film of Ni3Sr on amorphous SiO2 by ML-DFT-r2SCAN (remark: a learned potential made the glass; this method failed a lab check) -> eWF 3.1 eV
YMgTmO6 (yttrium magnesium thulium oxide) (P-31c) by ML-DFT-r2SCAN -> formation energy per atom -2.7 eV/atom